Within ML-r2SCAN+rVV10 with HSE06 band edges, Au(111) on NaF(001) (rock salt structure) is found to have an electron injection barrier of 5.02 eV.